## BaRa₃SnAs₄ (Pbcn)
ML-r²SCAN+rVV10 results
electron density of states mass: 0.42 m_e

## YLu3Mo4N12 (P21/c)
ML-r²SCAN results
electron density of states mass: 2.04 m_e